| Formula | Symmetry | Method | Mean sound speed [km/s] |
|---|---|---|---|
| AlCu$_{2}$Te$_{3}$ | #9 | ML-r2SCAN+rVV10 | 2.05 |
| IrSrGe | #129 | ML-r2SCAN+rVV10 | 2.35 |
| InCe$_{2}$S$_{2}$ | #35 | ML-r2SCAN+rVV10 | 2.61 |
| S$_{2}$C | #58 | ML-r²SCAN | 2.36 |
| Pd$_{3}$ScBa | #62 | ML-r²SCAN | 1.99 |
| IrRhSr | #74 | ML-r²SCAN | 2.44 |
| Al$_{5}$Ir$_{3}$Tb$_{2}$ | #128 | ML-r²SCAN | 2.82 |
| GaIrRhSc | #81 | ML-r²SCAN | 3.08 |